crystal  space group  theory  hole mass [m_0]
Mg2PbSe4  Pnma  ML-r2SCAN+rVV10  1.06
triclinic Si2GeSb6O21  P-1, No. 2  ML-r2SCAN+rVV10  4.1
monoclinic Ba7Zn3Cu14Pt6O36  P2_1, No. 4  ML-DFT-r2SCAN  10.0
tetragonal Ac4Mn5Zn5Bi6O30  P4mm, No. 99  ML-r2SCAN+U  2.13